Learned estimates of DFT results for materials that may not exist.

| Formula | Symmetry | Case | Functional | Remark | Result |
|---|---|---|---|---|---|
| Pm-3n Mo3Ga(111) on Pnma Sr3GeO(010) | - | - | ML-r²SCAN+rVV10 with HSE06 band edges | this method failed a lab check | electron Schottky barrier 0.77 eV |
| LaYPdAu | F$\bar{4}$3m | - | ML-r²SCAN | - | estimated VBM–CBM gap 0.00 eV |
| KWSbO6 | Ima2 | O vacancy | ML-HSE | further charges may be stable | acceptor level (-/0) above E$_{v}$ 3.69 eV |
| yttrium disilicide (YSi$_{2}$) | C2 | - | ML-r²SCAN | - | bulk modulus B$_{0}$ 85 GPa |
| Ba$_{2}$CaBi$_{2}$ | Cmc2$_{1}$ | Cs$_{\mathrm{Ba}}$, growth conditions most conducive to defect formation | ML-r²SCAN+rVV10 with HSE06 band edges | further charges may be stable | formation energy with the Fermi level at midgap 0.85 eV |
| Cr2Rh3Zn | Pmmm | (013) surface | ML-GGA-PBEsol | - | work function φ 4.82 eV |
| BaAg$_{2}$(011)/iron(110) | - | - | ML-r²SCAN+rVV10 | this method failed a lab check | ideal work of separation (W$_{sep}$) 1.99 J/m² |
| a-Th$_{0.6}$Al$_{0.24}$N$_{0.16}$ (mass density 2.903 g cm⁻³) | - | - | ML-r²SCAN+rVV10 | a learned potential made the glass | Young's modulus 106 GPa |
| β-Al0.5In0.25Ga1.25O3/β-Al1.5In0.5O3 on β-Ga2O3(001) | - | - | an ML model of a dielectric-dependent hybrid+SOC | this method failed a lab check | conduction band offset ΔE$_{c}$ (positive if lower in β-Al$_{0.5}$In$_{0.25}$Ga$_{1.25}$O$_{3}$) 0.60 eV |
| Zr3Ag2Br2 | R-3m | - | ML-r²SCAN | - | estimated VBM–CBM gap 0.00 eV |
| Sc$_{4}$InGaN$_{6}$ | Pna2$_{1}$ | - | ML-r²SCAN | - | static dielectric constant 20.2 |
| (30$\bar{3}$1)-oriented Au$_{4}$AlC$_{3}$ surface | P6$_{3}$/mmc | - | an ML model of the study of adsorption in HSE06 (starting from r²SCAN's structures) | - | HSE06 adsorption energy of OH -0.69 eV |
| Ir$_{3}$Rh–a-HfO$_{2}$ interface | - | - | ML-r²SCAN | a learned potential made the glass; this method failed a lab check | EWF 4.75 eV |
| crystalline HfVN$_{2}$–a-HfO$_{2}$ interface, interfacial oxygen 2 nm⁻² | - | - | ML-r²SCAN | a learned potential made the glass; this method failed a lab check | EWF 3.95 eV |
| amorphous Ge61Sc39 oxynitride with 40% N | - | - | ML-r²SCAN | a learned potential made the glass | estimated gap with tail states 2.86 eV |
| ScTa3N4 | R-3m | - | ML-r²SCAN, quasi-harmonic to first order | - | mean linear thermal expansion coefficient at 300 K from r2SCAN 6.8 ×10⁻⁶ K⁻¹ |
| ruthenium(0001) deposited on lithium tantalate (10$\bar{1}$0) | - | - | ML-r²SCAN+rVV10 | this method failed a lab check | separation work 1.45 J/m² |
| CdZnSe$_{2}$ | P$\bar{4}$m2 | Cr$_{\mathrm{Cd}}$ | ML-DD-RSH-CAM | further charges may be stable | donor level (0/+) above E$_{v}$ 0.58 eV |
| La₂CuAgTe₄ | P6₃/mcm, no. 193 | - | ML-r²SCAN+rVV10 | - | effective mass of holes 0.56 m₀ |
| RbTlSr2I6 | R3 | - | ML-r²SCAN+rVV10 | - | estimated VBM–CBM gap 4.10 eV |
| In0.8125Ga0.1875As/In0.125Ga0.875As0.75Sb0.25 on InP(110) | - | - | ML-HSE06+SOC | this method failed a lab check | valence band offset ΔE$_{v}$ (positive if lower in In$_{0.125}$Ga$_{0.875}$As$_{0.75}$Sb$_{0.25}$) -0.15 eV |
| amorphous Cr32Mg33As30Al5 oxynitride with 24% N | - | - | ML-HSE | a learned potential made the glass | estimated gap with tail states 3.58 eV |
| Hf$_{14}$H$_{28}$C$_{6}$N$_{3}$ClO$_{10}$ | P1 | - | ML-r²SCAN+rVV10 | - | CBM effective mass 3.7 m₀ |
| Se$_{2}$Ru$_{2}$Ge | C2/c | - | ML-r²SCAN | - | Drude plasma frequency 1.36 eV |